Surrogate-model predictions

ML-predicted HSE06 run on polar orthorhombic HfO2, S_O-Ta_Hf pair finished: binding energy at E_F = the conduction band's bottom = 0.75 eV